Estimates for ideal, clean interfaces

P4$_{2}$/mnm CoGa$_{3}$ (001) on Cmcm InBr (010) | ML-r2SCAN+rVV10 (remark: this method failed a lab check: work of separation) | interface separation energy: 1.2 J m-2